Throughout this document, values are a machine-learned model's estimates of what the named functional would produce, not calculations or measurements. Some random noise has been added.

Checked the ML-HSE pair binding energy (neutral pair from neutral constituents, > 0 is attractive) for Al on Si's site next to interstitial Pd in diamond cubic Si (Fd-3m) and got 1.63 eV.
Question: For the Ta_i-Ti_Si associate in diamond cubic elemental silicon, what is the binding energy (positive if they attract) (between neutral defects) in ML-HSE? Answer: 1.66 eV.
Next is ruthenium at an interstitial site attached to the Sn4V cluster in diamond cubic Si (Fd-3m), where ML-HSE puts the interstitial detachment energy (cost of moving the added interstitial far from the cluster, all species neutral) at 2.1 eV.
Estimated incremental interstitial binding energy for Si containing an extra lithium atom between lattice sites attached to a vacancy with one Be on neighbouring lattice sites (remark: all defects neutral) (ML-HSE): 1.50 eV.
Question: For the vacancy-centred CSnV cluster in diamond-cubic Ge (Fd-3m), what is the full dissociation energy (cost of separating the cluster into a vacancy and individual dopants, all neutral) in ML-HSE? Answer: about 0.9 eV.
Entry for C on Ge's site next to Na on Si's site in zinc-blende SiGe (F-43m, an ordered alloy): ML-HSE binding energy (positive if they attract) (between neutral defects) = 1.2 eV.
The ML-HSE Eb (neutral pair from neutral constituents, energy released on pairing) for Al at an interstitial site neighboring Cr at an interstitial site (Alᵢ–Crᵢ) in zinc-blende SiGe (#216, an ordered alloy) is about 0.9 eV.
With exchange and correlation described by ML-HSE, the pairing energy (> 0 is attractive) for neutral pair from neutral constituents for Mg on Si's site next to interstitial Ag in zinc-blende SiGe (F-43m, an ordered alloy) is about 1.7 eV.
For the capture energy (drop in energy on adding one neutral interstitial to the neutral cluster) of oxygen at an interstitial site held at a cluster of one Sb substituted next to a vacancy in diamond cubic Si, ML-HSE yields 1.9 eV.
For reference, the ML-HSE binding energy E_b for neutral defects (> 0 is attractive) for a titanium–tungsten defect pair (Tiᵢ–W(Si)) in Si is about 2.3 eV.
The short answer is that the ML-HSE pair binding energy (neutral pair from neutral constituents, positive if bound) for As on Ge's site next to H on Si's site in zinc-blende SiGe (F-43m, an ordered alloy) is about 1.94 eV.
Within the ML-HSE approximation, the binding energy Eb for neutral pair from neutral constituents (positive = bound) for a nearest-neighbor Te_Ge–Bi_Ge pair in Ge (germanium) takes the value about 0.8 eV.
In the case of the vacancy-centred C2In2V cluster in diamond cubic silicon (remark: all defects neutral), the overall binding energy from ML-HSE is about 3.6 eV.
Result for the chromium interstitial added to a monovacancy with one N substituted in its first shell in diamond cubic Si (Fd-3m) (remark: all defects neutral), ML-HSE level, stepwise interstitial binding energy: 2.9 eV.
[ML-HSE] The binding energy (isolated defects minus complex) for neutral pair from neutral constituents for a zirconium atom occupying a silicon lattice site neighboring a nitrogen atom occupying a germanium lattice site in zinc-blende Si$_{0.5}$Ge$_{0.5}$ (F-43m, long-range-ordered alloy) is about 2.6 eV.
